Calculated results with some random noise added

approximate HSE06 hybrid DFT run on α-quartz silicon(IV) oxide in P3221, no. 154, Hf_Si–Zr_Si complex finished: binding energy (positive if they attract) (Hf_Si(0) + Zr_Si(0) → Hf_Si–Zr_Si(0)) = -0.13 eV
approximate HSE06 hybrid DFT run on 4H-carborundum, F_i–F_i complex (remark: the host may rearrange around F_i–F_i(+2)) finished: binding energy (positive if they attract) (F_i(+1) + F_i(+1) → F_i–F_i(+2)) = 0.98 eV
approximate HSE06 hybrid DFT run on GaP (gallium monophosphide), O_P–S_P complex (remark: the host may rearrange around O_P–S_P(0)) finished: binding energy (positive if they attract) (between neutral defects) = 2.09 eV
approximate HSE06 hybrid DFT run on monoclinic HfO2 in P21/c, Lu on Hf's site next to Y on Hf's site (remark: the host may rearrange around Lu_Hf–Y_Hf(+1); the host may rearrange around Y_Hf(+1)) finished: binding energy (positive if they attract) (Lu_Hf(0) + Y_Hf(+1) → Lu_Hf–Y_Hf(+1)) = 1.37 eV
approximate HSE06 hybrid DFT run on alpha-Al2O3 in R-3c, Si on Al's site next to interstitial H finished: binding energy (positive if they attract) (Si_Al(0) + H_i(-1) → Si_Al–H_i(-1)) = 1.58 eV
approximate HSE06 hybrid DFT run on diamond-cubic Ge in Fd-3m, N on Ge's site next to interstitial F finished: binding energy (positive if they attract) (N_Ge(+1) + F_i(-1) → N_Ge–F_i(0)) = 1.01 eV
approximate HSE06 hybrid DFT run on antiferrodistortive strontium titanium trioxide, Nb_Ti–V_Sr complex (remark: sensitive to the host's soft mode; the perfect host can distort, which the reference lacks; the host may rearrange around Nb_Ti–v_Sr(+2); a lower state of Nb_Ti–v_Sr(+2) may be missing; the host may rearrange around v_Sr(0)) finished: binding energy (positive if they attract) (Fermi level at the host's own trapped hole's level) = 0.41 eV
approximate HSE06 hybrid DFT run on β-gallium sesquioxide in C2/m, no. 12, Li_Ga–Li_i complex finished: binding energy (positive if they attract) (Li_Ga(-2) + Li_i(+1) → Li_Ga–Li_i(-1)) = 1.94 eV
approximate HSE06 hybrid DFT run on zircon-type ZrSiO4, La_Zr–Y_Zr complex finished: binding energy (positive if they attract) (Fermi level at the host's own trapped electron's level) = -0.36 eV
approximate HSE06 hybrid DFT run on GaAs (gallium monoarsenide), B_Ga–Mg_Ga complex finished: binding energy (positive if they attract) (Fermi level at mid-gap) = 0.33 eV
approximate HSE06 hybrid DFT run on ZnO (zinc monoxide), Mg_Zn–Zn_i complex (remark: Mg_Zn–Zn_i(+2) has rearranged away from the named sites) finished: binding energy (positive if they attract) (Fermi level at the conduction band's bottom) = 0.17 eV
approximate HSE06 hybrid DFT run on diamond cubic Si in Fd-3m, In on Si's site next to a vacancy of Si finished: binding energy (positive if they attract) (In_Si(-1) + v_Si(-1) → In_Si–v_Si(-2)) = 1.71 eV
approximate HSE06 hybrid DFT run on ordered Hf0.5Zr0.5O2 in Pc, no. 7, Ga_Hf–H_i complex, alloy in an ordered configuration finished: binding energy (positive if they attract) (Ga_Hf(-1) + H_i(+1) → Ga_Hf–H_i(0)) = 0.43 eV
approximate HSE06 hybrid DFT run on InP (indium monophosphide), Mg_In–Sn_In complex finished: binding energy (positive if they attract) (Fermi level at the conduction band's bottom) = 0.28 eV
approximate HSE06 hybrid DFT run on GaN (gallium mononitride), B_Ga–H_i complex finished: binding energy (positive if they attract) (Fermi level at the valence band's top) = 1.3 eV
approximate HSE06 hybrid DFT run on cubic yttrium sesquioxide, Si_Y–Zr_Y complex finished: binding energy (positive if they attract) (Si_Y(-1) + Zr_Y(-1) → Si_Y–Zr_Y(-2)) = 0.35 eV